lanthanum bismuthide (100)/magnesium metavanadate (001) / ML-r2SCAN+rVV10 (remark: this method failed a lab check) / work per unit area to separate the interface into two free surfaces: 0.80 J/m²
LaZn₅(0001)/magnesium silicide (111) / ML-r2SCAN+rVV10 (remark: this method failed a lab check) / work per unit area to separate the interface into two free surfaces: 1.42 J/m²
trinickel boride (001)/hafnium oxide (010) (Pbca) / ML-r2SCAN+rVV10 (remark: this method failed a lab check) / work per unit area to separate the interface into two free surfaces: 2.26 J/m²
rhombohedral lanthanum aluminate (11-20)/ScAlN₂(010) [wurtzite (10-10)], coincidence cell 2 / ML-r2SCAN+rVV10 (remark: this method failed a lab check) / work per unit area to separate the interface into two free surfaces: 1.76 J/m²
cubic copper(I) iodide (110)/ScAuSn(110) / ML-r2SCAN+rVV10 (remark: this method failed a lab check) / work per unit area to separate the interface into two free surfaces: 1.43 J/m²
Sr₃As₄(010)/zinc cyanamide (110) / ML-r2SCAN+rVV10 (remark: this method failed a lab check) / work per unit area to separate the interface into two free surfaces: 0.74 J/m²
Pm-3m TiIr3(110) on P-4m2 AlInAs2(100) [zincblende (110)], fit 3 / ML-r2SCAN+rVV10 (remark: this method failed a lab check) / work per unit area to separate the interface into two free surfaces: 3.42 J/m²
platinum monogermanide (001)/rhombohedral alumina(01-12) / ML-r2SCAN+rVV10 (remark: this method failed a lab check) / work per unit area to separate the interface into two free surfaces: 0.92 J/m²
Ag₂BaGeS₄(001)/zinc tungstate (010) / ML-r2SCAN+rVV10 (remark: this method failed a lab check) / work per unit area to separate the interface into two free surfaces: 0.47 J/m²
monoclinic molybdenum ditelluride (001)/InGaO₃(0001) / ML-r2SCAN+rVV10 (remark: this method failed a lab check) / work per unit area to separate the interface into two free surfaces: 0.31 J/m²
Fd-3m Pd13Te3(100) on Cmcm CrB(010) / ML-r2SCAN+rVV10 (remark: this method failed a lab check) / work per unit area to separate the interface into two free surfaces: 3.98 J/m²
silicon(110)/AuScO₃(100) (Pnma) / ML-r2SCAN+rVV10 (remark: this method failed a lab check) / work per unit area to separate the interface into two free surfaces: 3.36 J/m²
indium nitride (0001)A/magnesium oxide (100) / ML-r2SCAN+rVV10 (remark: this method failed a lab check) / work per unit area to separate the interface into two free surfaces: 1.16 J/m²
silver oxide (110)/Sr₂In₂O₅(100) / ML-r2SCAN+rVV10 (remark: this method failed a lab check) / work per unit area to separate the interface into two free surfaces: 1.91 J/m²
TmTl(100)/Ba₄P₂O(001) (I4/mmm) / ML-r2SCAN+rVV10 (remark: this method failed a lab check) / work per unit area to separate the interface into two free surfaces: 1.21 J/m²
tungsten mononitride (0001)/YCuO₂(10-10) / ML-r2SCAN+rVV10 (remark: this method failed a lab check) / work per unit area to separate the interface into two free surfaces: 2.64 J/m²